Surrogate-model predictions

Calculations on Au interstitial in the -1 charge state in zinc-blende InP with surrogate r2SCAN yield a migration barrier of 0.77 eV.
Calculations on substitutional S on the O sublattice next to Zr substituting for Al in theta-Al2O3 with ML-estimated HSE06 yield a binding energy (positive if they attract) (S_O(+2) + Zr_Al(+1) → S_O–Zr_Al(+3)) of -0.88 eV.
Calculations on the Li_Ga-Ti_Ga pair in wurtzite GaN (P63mc) with ML-HSE06 yield a binding energy, neutral complex from neutral partners of 3.07 eV.
With surrogate HSE06, we obtain for a complex of the Si vacancy and Na occupying one Si site at nearest-neighbour separation in β-Si3N4 (remark: shallow levels aren't counted) a ε(-6/-7) referenced to the valence band edge of 4.3 eV.
Calculations on the C_i-Na_i pair in α-quartz SiO2 (P3221) with estimated HSE06 (remark: shallow levels aren't counted) yield an energy of the +2/+1 transition below the conduction band bottom of 5.49 eV.
Calculations on Ag(i) in the +2 charge state in Si (Fd-3m) (diamond-cubic) with ML-predicted r2SCAN yield a diffusion barrier of 0.59 eV.
With ML-HSE06, we obtain for Al on Hf's site next to Sr on Si's site in zircon-type HfSiO4 (remark: shallow levels aren't counted) a transition level above valence band (-1/-2) of 2.56 eV.
Calculations on interstitial Cu next to interstitial O in ferroelectric orthorhombic HfO2 with ML-predicted HSE06 yield a E_B (neutral) of 3.89 eV.
Calculations on the Ti_Ga-Na_i pair in zinc-blende GaSb with ML-estimated HSE06 yield a binding energy (positive if they attract) (Ti_Ga(+1) + Na_i(+1) + 2 e⁻ → Ti_Ga–Na_i(0)) of 0.08 eV.
With ML-predicted HSE06, we obtain for Mg on Ga's site next to interstitial Cr in zinc-blende GaAs (F-43m) (remark: shallow levels aren't counted) a ε(0/-1) − E_V of 1.35 eV.
With surrogate HSE06, we obtain for the C_O-Zn_i complex in wurtzite ZnO a binding energy with pair and constituents neutral of 2.67 eV.
Calculations on interstitial carbon diffusion in Y3Al5O12 (Ia-3d) (garnet, charge -2) with ML-estimated r2SCAN yield a kinetic barrier to long-range diffusion of 1.35 eV.